amorphous Si48Ge46Al6 oxide by ML-r2SCAN with HSE06's shift (remark: a learned potential made the glass; this method failed a lab check) => estimated optical band gap (Tauc) 5.54 eV
amorphous aluminum hafnium tantalum oxide (Al₀.₈₂Hf₀.₁₃Ta₀.₀₅O₁.₆₁₅) by ML-r2SCAN with HSE06's shift (remark: a learned potential made the glass; this method failed a lab check) => estimated optical band gap (Tauc) 5.48 eV
amorphous hafnium silicon aluminum oxide (Si/(Hf+Si+Al) = 0.34, Al/(Hf+Si+Al) = 0.13) by ML-r2SCAN with HSE06's shift (remark: a learned potential made the glass; this method failed a lab check) => estimated optical band gap (Tauc) 5.87 eV
amorphous Zr85Al15 oxynitride with 35% N by ML-r2SCAN with HSE06's shift (remark: a learned potential made the glass; this method failed a lab check) => estimated optical band gap (Tauc) 3.35 eV
a-Se-Ge-Te (23 at.% Ge and 5 at.% Te, balance Se) by ML-r2SCAN with HSE06's shift (remark: a learned potential made the glass; this method failed a lab check) => estimated optical band gap (Tauc) 1.64 eV
a-Se-Te-Sb (23 at.% Te and 12 at.% Sb, balance Se) by ML-r2SCAN with HSE06's shift (remark: a learned potential made the glass; this method failed a lab check) => estimated optical band gap (Tauc) 0.91 eV
a-S-Ge-Te-Ga (28 at.% Ge, 19 at.% Te and 3 at.% Ga, balance S) by ML-r2SCAN with HSE06's shift (remark: a learned potential made the glass; this method failed a lab check) => estimated optical band gap (Tauc) 1.29 eV
amorphous aluminum boron silicon oxide (B/(Al+B+Si) = 0.19, Si/(Al+B+Si) = 0.16) by ML-r2SCAN with HSE06's shift (remark: a learned potential made the glass; this method failed a lab check) => estimated optical band gap (Tauc) 6.19 eV
a-As-Se-Ge (26 at.% Se and 12 at.% Ge, balance As) by ML-r2SCAN with HSE06's shift (remark: a learned potential made the glass; this method failed a lab check) => estimated optical band gap (Tauc) 1.03 eV
amorphous Sb25Ge19Te56 by ML-r2SCAN with HSE06's shift (remark: a learned potential made the glass; this method failed a lab check) => estimated optical band gap (Tauc) 0.56 eV
a-HfPON (19.4 at.% Hf, 14.6 at.% P, 47.5 at.% O and 18.5 at.% N) by ML-r2SCAN with HSE06's shift (remark: a learned potential made the glass; this method failed a lab check) => estimated optical band gap (Tauc) 4.31 eV
a-Hf-Si-O (cation ratio Hf:Si = 58:42) by ML-r2SCAN with HSE06's shift (remark: a learned potential made the glass; this method failed a lab check) => estimated optical band gap (Tauc) 5.86 eV
amorphous silicon zirconium aluminum oxide (Zr/(Si+Zr+Al) = 0.31, Al/(Si+Zr+Al) = 0.08) by ML-r2SCAN with HSE06's shift (remark: a learned potential made the glass; this method failed a lab check) => estimated optical band gap (Tauc) 5.81 eV
a-Se-Si-Sb-As (26 at.% Si, 6 at.% Sb and 4 at.% As, balance Se) by ML-r2SCAN with HSE06's shift (remark: a learned potential made the glass; this method failed a lab check) => estimated optical band gap (Tauc) 2.15 eV
amorphous Al46Zr34Hf20 oxide by ML-r2SCAN with HSE06's shift (remark: a learned potential made the glass; this method failed a lab check) => estimated optical band gap (Tauc) 5.43 eV
amorphous Si61In39 oxide by ML-r2SCAN with HSE06's shift (remark: a learned potential made the glass; this method failed a lab check) => estimated optical band gap (Tauc) 3.93 eV
amorphous Si20Ge45S21Te14 by ML-r2SCAN with HSE06's shift (remark: a learned potential made the glass; this method failed a lab check) => estimated optical band gap (Tauc) 0.73 eV
a-Se-Sb-Ag (29 at.% Sb and 3 at.% Ag, balance Se) by ML-r2SCAN with HSE06's shift (remark: a learned potential made the glass; this method failed a lab check) => estimated optical band gap (Tauc) 1.17 eV
amorphous Cr41Ti37Hf22 oxide by ML-r2SCAN with HSE06's shift (remark: a learned potential made the glass; this method failed a lab check) => estimated optical band gap (Tauc) 3.85 eV
a-S-Se-Si (33 at.% Se and 5 at.% Si, balance S) by ML-r2SCAN with HSE06's shift (remark: a learned potential made the glass; this method failed a lab check) => estimated optical band gap (Tauc) 1.98 eV
amorphous Zr54Hf40Ba6 oxynitride with 38% N by ML-r2SCAN with HSE06's shift (remark: a learned potential made the glass; this method failed a lab check) => estimated optical band gap (Tauc) 3.28 eV
a-Se-Ge-As (26 at.% Ge and 18 at.% As, balance Se) by ML-r2SCAN with HSE06's shift (remark: a learned potential made the glass; this method failed a lab check) => estimated optical band gap (Tauc) 1.42 eV
a-SiAlON (29.6 at.% Si, 10.4 at.% Al, 30 at.% O and 30 at.% N) by ML-r2SCAN with HSE06's shift (remark: a learned potential made the glass; this method failed a lab check) => estimated optical band gap (Tauc) 5.19 eV
amorphous zirconium bismuth titanium oxide (Bi/(Zr+Bi+Ti) = 0.42, Ti/(Zr+Bi+Ti) = 0.11) by ML-r2SCAN with HSE06's shift (remark: a learned potential made the glass; this method failed a lab check) => estimated optical band gap (Tauc) 3.68 eV
amorphous Si-doped GeO₂ (11 cation % Si) by ML-r2SCAN with HSE06's shift (remark: a learned potential made the glass; this method failed a lab check) => estimated optical band gap (Tauc) 5.04 eV
amorphous indium aluminum gallium tin oxide (Al/(In+Al+Ga+Sn) = 0.22, Ga/(In+Al+Ga+Sn) = 0.21, Sn/(In+Al+Ga+Sn) = 0.18) by ML-r2SCAN with HSE06's shift (remark: a learned potential made the glass; this method failed a lab check) => estimated optical band gap (Tauc) 2.71 eV
amorphous silicon germanium tungsten oxide (Ge/(Si+Ge+W) = 0.31, W/(Si+Ge+W) = 0.07) by ML-r2SCAN with HSE06's shift (remark: a learned potential made the glass; this method failed a lab check) => estimated optical band gap (Tauc) 5.44 eV
a-Te-S-Ge (31 at.% S and 9 at.% Ge, balance Te) by ML-r2SCAN with HSE06's shift (remark: a learned potential made the glass; this method failed a lab check) => estimated optical band gap (Tauc) 0.68 eV
a-S-Ge-Sb (35 at.% Ge and 14 at.% Sb, balance S) by ML-r2SCAN with HSE06's shift (remark: a learned potential made the glass; this method failed a lab check) => estimated optical band gap (Tauc) 1.05 eV
amorphous Mo65Ta15Zr14B6 oxide by ML-r2SCAN with HSE06's shift (remark: a learned potential made the glass; this method failed a lab check) => estimated optical band gap (Tauc) 4.04 eV
a-As-S-Se (29 at.% S and 27 at.% Se, balance As) by ML-r2SCAN with HSE06's shift (remark: a learned potential made the glass; this method failed a lab check) => estimated optical band gap (Tauc) 1.71 eV
amorphous boron titanium strontium silicon oxide (Ti/(B+Ti+Sr+Si) = 0.29, Sr/(B+Ti+Sr+Si) = 0.21, Si/(B+Ti+Sr+Si) = 0.19) by ML-r2SCAN with HSE06's shift (remark: a learned potential made the glass; this method failed a lab check) => estimated optical band gap (Tauc) 4.51 eV